Estimates only: a machine-learned model predicted what each named method would give, and no value below is a calculation or measurement. Some random noise has been added.

We report the estimated r2SCAN+rVV10 interfacial work of separation (both surfaces relaxed, impurity retained by the one that binds it more strongly) for the Sn(100)/β-gallia-type Ga2O3(100) interface with Cl at 1.08 monolayer coverage (remark: this method failed a lab check: a work of adhesion's change between two substrates) as 0.4 J/m2.
The entry for a single Cr interstitial in the first coordination shell of the Sn-on-Ge substitution in germanium records the estimated HSE06 binding energy (energy released when two neutral defects form a neutral pair) as 0.58 eV.
For the CuZn(110)/ζ-Fe2N-type Mo2C(111) boundary decorated with an amount of S equivalent to 0.12 ML (remark: this method has passed no lab check, and failed one on pairs that react), the relaxed separation work expected from estimated r2SCAN+rVV10 is 1.91 J/m2.
In the case of a defect pair in silicon with Ru on the Si sublattice next to In substituting for Si, the neutral-pair binding energy (positive when the pair is more stable than its separate neutral parts) from estimated HSE06 is 0.2 eV.
In the estimated r2SCAN+rVV10 description of Ca(001)/Ga2O3(100) (β-gallia structure) with 13.7 atoms of B per square nanometre between film and substrate (remark: this method failed a lab check: a work of adhesion's change between two substrates), the relaxed adhesion energy (work per area to split the interface, minimized over which surface keeps the impurity) is 1.1 J/m2.
Result for the defect in silicon made by adding a single O interstitial to the SV cluster, estimated HSE06 level, interstitial trapping energy (energy before capture minus energy after, neutral charge states throughout): 2.3 eV.
Checked the estimated r2SCAN+rVV10 work of separation (relaxed, with the impurity staying on whichever surface gives the lower energy) for an interface holding O at an areal density of 10.8 nm^-2 between Os(0001) and B-ended aluminium diboride-type TiB2(0001) (remark: this method has passed no lab check, and failed one on pairs that react) and got 1.3 J/m2.
At the estimated r2SCAN+rVV10 level, the relaxed adhesion energy (work per area to split the interface, minimized over which surface keeps the impurity) for Ag(111)/CuAl2-type Ni2B(112) with an amount of H equivalent to 0.74 ML between film and substrate (remark: this method has passed no lab check, and failed one on pairs that react) is 2.1 J/m².
Estimated r2SCAN segregation energy (minimum dopant energy over interface sites minus its energy within the semiconductor) for B occupying one Ge site at the junction of amorphous Al0.8Y0.2O1.5 and Ge(001) (remark: an idealized interface; a learned potential made the glass): about -1.62 eV.
